Compound  Space group  Case  Method  Result
PdCa3As2  No. 62  -  ML-r2SCAN+rVV10  hole eff. mass 0.4 m_e
W4TbAg5O16  No. 88  -  ML-DFT-r2SCAN  hole eff. mass 9 m_e
Sn5Tl4Sc6Br18  No. 25  -  ML-r2SCAN+rVV10  hole eff. mass 0.7 m_e
TaLa5As4P2O24  No. 4  -  ML-r2SCAN+U  hole eff. mass 15 m_e
MnCaRbCl5  No. 15  -  ML-r2SCAN+U+rVV10  hole eff. mass 7 m_e
HfBe4PbO7  No. 186  -  ML-DFT-r2SCAN  hole eff. mass 1.8 m_e
AgMn3H2P3O12  No. 15  -  ML-r2SCAN+U  hole eff. mass 11 m_e
Mg2AsN3  No. 12  -  ML-DFT-r2SCAN  hole eff. mass 1.1 m_e
RuScCa2O6  No. 14  -  ML-DFT-r2SCAN  hole eff. mass 4 m_e
Zr2Gd2O7  No. 12  -  ML-DFT-r2SCAN  hole eff. mass 2.6 m_e
ZnAlAsTe  R3m  carriers: holes  ML-HSE06 with spin-orbit coupling where it matters, averaged at 300 K, over all directions  average hole effective mass (HSE06) 0.4 m_e
Pu4IBr12Cl3  No. 9  -  ML-r2SCAN+rVV10  hole eff. mass 8 m_e
Cs5Nb2S4Cl9  Immm  -  ML-r2SCAN+rVV10  hole eff. mass 4 m_e
Mo3Gd2O12  No. 60  -  ML-DFT-r2SCAN  hole eff. mass 15 m_e
C10H10FNO3Te  No. 2  -  ML-r2SCAN+rVV10  hole eff. mass 6 m_e
TaSmK3O2F7  No. 62  -  ML-DFT-r2SCAN  hole eff. mass 9 m_e
BiLiCs2Cl6  No. 4  -  ML-r2SCAN+rVV10  hole eff. mass 2.9 m_e
UHoAsO6  No. 102  -  ML-r2SCAN+U  hole eff. mass 5 m_e
MoIrSb4C6O6F26  No. 1  -  ML-r2SCAN+rVV10  hole eff. mass 27 m_e
zircon-type VYO4  -  -  ML-DFT-r2SCAN  hole eff. mass 4 m_e
CeNa2Br2F4  No. 139  -  ML-r2SCAN+rVV10  hole eff. mass 2.2 m_e
TaCa2Li3O6  No. 70  -  ML-DFT-r2SCAN  hole eff. mass 2.6 m_e
Sr2AuSbO6  P21/c  -  ML-DFT-r2SCAN  hole eff. mass 2.7 m_e
AlGeAsSe  No. 156  -  ML-r2SCAN+rVV10  hole eff. mass 0.4 m_e